Under ambient conditions, SrLa2O4 has an ML-estimated total thermal conductivity of 0.009 W/(cm K).

Under ambient conditions, Pr₃Ge₂S₈I has an ML-estimated band gap of 3.85 eV.

BHIN datasheet
ML-estimated highest phonon frequency (typ.): 350 meV

Mg₁.₆Zn₀.₄Si₀.₄₉Sn₀.₅Bi₀.₀₁ is associated with an ML-estimated shear modulus of 39.5 GPa.

Take the ML-estimated energy of formation of Ag₇AsO₆ to be -0.55 eV/at..

Product: NaYGe₂O₆
ML-estimated α_L: 12.8 10⁻⁶/K

For Ni₄Sb₄.₇₅Sn₇.₂₅: ML-estimated transverse sound speed ≈ 2.47 mm/μs

ML-estimated transverse sound velocity of Rb₂VAgTe₄ at 300 K: 1.24 km/s